Predictions of a model fitted to DFT for known or invented materials (not first-principles results)

| Compound | Theory | Interface energy [J/m²] |
|---|---|---|
| VNi₃/InAs(001) interface | ML-r²SCAN | 0.90 |
| Hf/c-BN(001) interface | ML-r²SCAN | 1.30 |
| IrSi/ZnO(000-1) interface | ML-r²SCAN | 0.39 |
| Ta₂B/InAlP₂(001) interface | ML-r²SCAN | 0.91 |
| ZrVSi/4H-SiC(0001) interface | ML-r²SCAN | 1.83 |
| Zr₃Si₂/β-Ga₂O₃(001) interface | ML-r²SCAN | -2.19 |
| PdSn/ZnSe(001) interface | ML-r²SCAN | 0.98 |
| V₃Pt/InGaAs₂(110) interface | ML-r²SCAN | 1.02 |
| Ru2Si on β-Ga2O3(100) | ML-r²SCAN | 1.75 |
| ZrCr₂/AlGaSb₂(001) interface | ML-r²SCAN | 0.23 |
| HfGa3 on SiGe(001) | ML-r²SCAN | 1.00 |
| NiGe on AlGaSb2(110) | ML-r²SCAN | 0.80 |